ML estimates for possibly hypothetical materials:

Ca3O6S [R-3] by ML-r²SCAN+rVV10 -> predicted bandgap energy 4.81 eV
Fe3O3Sc [P31m] by ML-r2SCAN meta-GGA -> predicted bandgap energy 0.00 eV
ordered NaSbTe0.5S1.5 [C2] by ML-r²SCAN+rVV10 -> predicted bandgap energy 1.17 eV
HfIn2Sc5 [Pbam] by ML-r2SCAN meta-GGA -> predicted bandgap energy 0.00 eV